Machine-learning estimates, not calculations

formula & functional & remark & W_sep [J m⁻²] \\
\hline
HfN(100) (Fm-3m) on an Y2Si2O7(110) (C2/m) substrate & ML-estimated r²SCAN+rVV10 & this method failed a lab check: work of separation & 1.45 \\
BaO-terminated BaTiO3(001) covered by Ir(111) & ML-estimated r²SCAN+rVV10 & this method failed a lab check: a work of adhesion's change between two substrates & 0.96 \\
Ga(010) on RhSi(001) (FeSi structure) & ML-estimated r²SCAN+rVV10 & this method has passed no lab check, and failed one on pairs that react & 2.16 \\
CaGa2As2(11-20) (R-3m) on a KLaTe2(0001) (R-3m) substrate & ML-estimated r²SCAN+rVV10 & - & 0.4 \\
SrRuO3(100) (Pnma) on a CuAlSe2(110) (I-42d) substrate & ML-estimated r²SCAN+rVV10 & this method failed a lab check: work of separation & 1.77 \\
NiGe(001) (Pnma) on a ThN(100) (Fm-3m) substrate & ML-estimated r²SCAN+rVV10 & - & 2.19 \\
PtSn(10-10) (P6_3/mmc) on a HfTe2(0001) (P-3m1) substrate & ML-estimated r²SCAN+rVV10 & - & 0.49 \\
Ti3AlC2(0001) (P6_3/mmc) on a SrO(100) (Fm-3m) substrate & ML-estimated r²SCAN+rVV10 & this method failed a lab check: work of separation & 0.87 \\